Within ML-DFT (r2SCAN), BeZn2Fe4P9Os2 [P4/mmm] is found to have a shear-wave speed cs of 3.81 km s⁻¹. a-Si0.77Y0.18B0.05OxNy (N/(N+O) = 0.49) was studied in ML-r2SCAN with HSE06's shift (remark: a learned potential made the glass; this method failed a lab check), where its refractive index at 633 nm equals 1.850. Within ML-r2SCAN+rVV10 shifted to the HSE06 gap, CH4SeN2O4 [P2/c] is found to have a predicted absorption onset relative to the band gap of 0.149 eV. Within ML-r2SCAN + spin-orbit coupling, CaZnP4S12O4 [P-1] is found to have a spin-splitting coefficient αCB of 0.0000 eV Å.